Predictions of a model fitted to DFT for real and hypothetical materials (not calculations).

* Al (aluminum), dilute limit of Ta doping: ML-DFT (r2SCAN) enthalpy of solution from the pure element -0.74 eV
* cubic Ir (iridium) [Fm-3m], dilute limit of Cr doping: ML-DFT (r2SCAN) enthalpy of solution from the pure element -0.88 eV